| crystal | space group | functional | remark | result |
|---|---|---|---|---|
| two-layer Ag2Se | - | ML-r2SCAN+rVV10 | this method failed a lab check | work of separation 0.374 J/m² |
| Ba4Ti9Ga3B16O48 | P-1 | ML-r2SCAN+U+rVV10 and HSE06 | - | electronic permittivity 3.68 |
| Y4Hf8Sc3Ti3N16 | P-3 | ML-r²SCAN | - | predicted band gap 0.00 eV |
| cubic F6 Ir1 Na1 Rb2 | Fm-3m | ML-r2SCAN, quasi-harmonic to first order | - | mean linear thermal expansion at 300 K by r2SCAN 27.3 10⁻⁶/K |